These calculated values have been blurred a little, so none is exact.

Based on approximate HSE06 hybrid DFT, the transition level above valence band (-1/-2) for a pair made of a Hf substitutional on Al and a Hf substitutional on Al in theta-aluminum(III) oxide (remark: the host may rearrange around Hf_Al–Hf_Al(-1); the host may rearrange around Hf_Al–Hf_Al(-2)) is estimated at about 6.32 eV.
With exchange and correlation described by approximate r²SCAN+rVV10, the work of separation for Na(110)/HfO2(001) (tetragonal zirconia type) (remark: this method failed a lab check: a work of adhesion's change between two substrates) is 0.57 J/m².
The shift of the band offsets (Si less Si0.75Ge0.25) that approximate r2SCAN meta-GGA assigns to Pb_Ge or Pb_Si at the interface between Si and the Si0.75Ge0.25(001) substrate (at a coverage of 0.83 × 10¹⁴ atoms cm⁻²) (remark: the alloy is an ordered stand-in) is 0.0 eV.
Method: approximate r2SCAN meta-GGA; property: migration barrier (along [1 0 0]); structure: Fe diffusing interstitially in ordered ferroelectric Hf0.5Zr0.5O2 (net charge 0, unpaired electrons: 2); value: about 1.42 eV.
In the case of BaHBr(001) grown on Sr2TiO4(001), the valence offset (film less substrate) from approximate r²SCAN+rVV10 with HSE06 band edges is about -0.86 eV.
Method: approximate HSE06 with spin–orbit coupling; property: hole barrier from the first layer into the second; structure: an In0.1875Ga0.8125As0.8125P0.1875/Al0.625Ga0.375As0.6875P0.3125 heterostructure, coherently strained to (001)-oriented GaAs; value: 0.4 eV.
What does approximate HSE06 with spin–orbit coupling give for the hole barrier from the first layer into the second of an AlAs0.3125Sb0.6875/InAs0.875P0.125 heterostructure, coherently strained to (001)-oriented GaSb? about 0.3 eV.
The approximate r²SCAN+rVV10 with HSE06 band edges data give the hole barrier for Ta(110)/InSb(110) (remark: this method failed a lab check: a barrier's change between two metals on one substrate) as about 0.57 eV.
Estimated electron barrier from the lower sheet into the upper for a vertical GeH/MoTeS heterostructure of monolayers (remark: unreliable, as it has next to no gap) (approximate r²SCAN+rVV10 with HSE06 band edges): 1.1 eV.
With approximate r²SCAN (VASP, relaxed, k points: 6), the shift of the electron barrier for Se for Si in plane 5 (site 1, with 1 Ge and 3 Si as neighbours) at a contact of amorphous Ti0.33(Si,Ge)0.67 on Si0.5Ge0.5, sample 4 is -0.49 eV.
The table lists the approximate r2SCAN meta-GGA transition level above valence band (0/-1) for a pair made of an O substitutional on Se and a H interstitial in 2H-tungsten(IV) selenide (P6_3/mmc, #194) as 1.56 eV.
As for migration of the Cl_Se–V_Se pair in bulk 2H-tungsten(IV) selenide (singly positive), the migration barrier (within the (0 0 1) plane) with approximate HSE06 hybrid DFT comes out at 3.39 eV.
The approximate HSE06 hybrid DFT prediction for the transition level below conduction band (+1/0) of a pair made of a Zr substitutional on Hf and a Li interstitial in monoclinic hafnium(IV) oxide (remark: some electrons of Zr_Hf–Li_i(0) may be the host's own) is about 0.69 eV.
